compound	space group	functional	splitting between the top valence band and the next same-spin band [eV]
Li2ReCl4F2	I4/mmm, tetragonal	ML-r2SCAN+rVV10	0.165
Cu8Si2Ni3O15	P4mm, tetragonal	ML-r2SCAN+U	0.022